Machine-learning estimates, not calculations

{"formula": "monoclinic HfO2", "case": "C_Hf substitution next to calcium at a hafnium site", "xc": "ML-predicted HSE06", "fixed-charge binding energy (q = -6) [eV]": -1.1}